Estimated by a model fitted to DFT

Q: What does surrogate r2SCAN+rVV10 give for a film of calcium fluoride (111) on rhombohedral indium monoselenide (0001)?
A: The work of separation (WoS) is 0.3 J m-2.

Q: What does surrogate r2SCAN+rVV10 give for P4/nmm Ta2Se(001) on Pm-3m CsPbBr3(100) (remark: this method failed a lab check: work of separation)?
A: The work of separation (WoS) is 0.3 J m-2.

Q: What does surrogate r2SCAN+rVV10 give for R-3c TeO3(01-12) on I-42d CuBS2(101)?
A: The work of separation (WoS) is 1.8 J m-2.

Q: What does surrogate r2SCAN+rVV10 give for a film of platinum manganese (101) on chromium nitride (100) (remark: this method failed a lab check: work of separation)?
A: The work of separation (WoS) is 2.4 J m-2.